These calculated values have been blurred a little, so none is exact.

We consider Ca on Ga's site next to a vacancy of Ga in wurtzite GaN (P63mc) (remark: Ca_Ga–v_Ga(-4) may not be converged; Ca_Ga–v_Ga can rearrange into a lower defect), for which the approximate HSE06 transition level (3−/4−) above E_v is about 2.46 eV.
With approximate HSE06, the transition level (6+/4+) below E_c for S substituting for O next to a native O interstitial in m-hafnium(IV) oxide (remark: S_O–O_i(+6) has rearranged away from the named sites; S_O–O_i(+6) may not be converged; S_O–O_i(+4) has rearranged away from the named sites) is about 4.60 eV.
Approximate HSE06 puts the metastable double donor level (2+/+) below E_c for Al substituting for Zn next to a H interstitial defect in zincblende zinc monosulfide at about 1.18 eV.
In the approximate r²SCAN+rVV10 with HSE06 band edges description of TeO2 (110)/MgGeO3 (11-1), the valence band offset E_v(TeO2) − E_v(MgGeO3) is about 0.2 eV.
What does approximate HSE06 give for the donor level (+/0) below E_c of N substituting for O next to a Cu interstitial defect in alpha-aluminum(III) oxide? 4.15 eV.
Property: interface separation energy; system: Cu(111) on B-ended TaB2(0001) (aluminium diboride structure); approximate r²SCAN+rVV10 value: about 3.3 J m⁻².
For SrGeO3/La0.5Bi0.5GaO3 on SrTiO3(001) (remark: this method failed a lab check: barrier for electrons), approximate dielectric-dependent hybrid with spin–orbit coupling gives the conduction band offset E_c(La0.5Bi0.5GaO3) − E_c(SrGeO3) as about 2.74 eV.
For the ΔSBH for electrons for the In-doped a-Ti0.33(Si,Ge)0.67 contact on Si0.5Ge0.5 (sample 3, dopant on Si site 1 in the film, next to 2 Ge + 2 Si), the approximate r²SCAN (VASP, relaxed, spin orbit: False) value is 0.18 eV.
The approximate r²SCAN with HSE06 band edges prediction for the Φ_Bn of ZrSi2 on BeTe(110) (remark: this method failed a lab check: a barrier's change between two contacts on one III–V crystal; this method failed a lab check: a barrier's change between two nitrides or other such compounds on Si or Ge) is about 2.15 eV.
The binding energy of the complex (energy cost of separating the pair) for neutral pair from neutral constituents for As substituting for Ge next to a vacant O site in rutile germanium(IV) oxide (P4_2/mnm, tetragonal), according to approximate HSE06, is about 1.1 eV.
The approximate r²SCAN+rVV10 with HSE06 band edges functional places the valence band offset E_v(MoTe2) − E_v(La4Ti3O12) for hexagonal MoTe2 (0001)/La4Ti3O12 (0001) at 0.61 eV.
The approximate dielectric-dependent hybrid with spin–orbit coupling data give the valence band offset E_v(La0.5Bi0.5ScO3) − E_v(PbHfO3) for La0.5Bi0.5ScO3/PbHfO3 on PbHf0.5Sn0.5O3(001) as about -0.32 eV.
If you need the donor level (+/0) above E_v for B substituting for Al next to Be substituting for Al in wurtzite aluminium nitride (remark: the host may rearrange around B_Al–Be_Al(+1)), approximate HSE06 gives about 0.57 eV.
The valence band offset E_v(NbO2) − E_v(SrZnO2) obtained with approximate r²SCAN+rVV10 with HSE06 band edges for NbO2 (100)/SrZnO2 (001) is about 2.06 eV.
